Estimates from a network trained on simulations for possibly hypothetical materials

crystal	theory	remark	ideal work of separation [J m-2]
Pt(100) on a TaN(10-10) [P-6m2] substrate	ML-r2SCAN+rVV10	this method failed a lab check	2.80
TiGa3(001) on a B6O(0001) substrate	ML-r2SCAN+rVV10	this method failed a lab check	3.54
I4/mmm Ba2PbO4(001) on Fm-3m Li2Se(111)	ML-r2SCAN+rVV10	this method failed a lab check	0.92
Na(100) on a TmMg(111) substrate	ML-r2SCAN+rVV10	this method failed a lab check	0.96